| crystal | space group | theory | remark | highest phonon wavenumber at q = 0 (without LO–TO splitting) [1/cm] |
|---|---|---|---|---|
| BaZnPN | Ibam | ML-r2SCAN+rVV10 | without LO-TO splitting | 812 |
| Ca2PtBaO6 | P2_1/c | ML-r²SCAN | without LO-TO splitting | 679 |
| Sr2NH | R-3m | ML-r²SCAN | without LO-TO splitting | 708 |
| NiP2O6 | P321 | ML-r2SCAN+U | without LO-TO splitting | 1240 |
| BaPt2Si2 | C2/c | ML-r²SCAN | without LO-TO splitting | 448 |
| NaK2Yb(SbO4)2 | P-3m1 | ML-r²SCAN | without LO-TO splitting | 825 |
| Li5NF2 | R-3m | ML-r²SCAN | without LO-TO splitting | 687 |
| CsPaAs2 | P-3m1 | ML-r2SCAN+rVV10 | without LO-TO splitting | 197 |
| InCrP | Pnma | ML-r²SCAN | without LO-TO splitting | 338 |
| MgMnO2 | Fd-3m | ML-r2SCAN+U | without LO-TO splitting | 537 |
| DyAlIrO6 | P42/m | ML-r²SCAN | without LO-TO splitting | 792 |
| Ra6Hf3V2O16 | P4mm | ML-PBE0 | without LO-TO splitting | 795 |
| TlGaTi4O10 | I4/m | ML-r2SCAN+U+rVV10 | without LO-TO splitting | 882 |
| RbLaS2 | R-3m | ML-r2SCAN+rVV10 | without LO-TO splitting | 252 |
| Sc2FeCo5Si2 | P4/mbm | ML-r²SCAN | without LO-TO splitting | 432 |
| Sr3Nb2O8 | C2/c | ML-r²SCAN | without LO-TO splitting | 804 |
| Mg2Ti(CN2)N2 | R-3m | ML-r2SCAN+rVV10 | without LO-TO splitting | 2045 |
| KGdO2 | R-3m | ML-r²SCAN | without LO-TO splitting | 461 |
| Sr2ZnHfS5 | Cmc2_1 | ML-r²SCAN | without LO-TO splitting | 370 |
| RbCTe2Bi5 | Cc | ML-r²SCAN | without LO-TO splitting | 857 |
| Ba3ScAlGaN5 | P4/mmm | ML-r²SCAN | without LO-TO splitting | 800 |
| KSbClF3 | Pbca | ML-r²SCAN | without LO-TO splitting | 559 |
| Tl2P2S6 | Immm | ML-r2SCANh | without LO-TO splitting | 648 |
| Mn16V12Si3Rh | R-3m | ML-r²SCAN | without LO-TO splitting | 367 |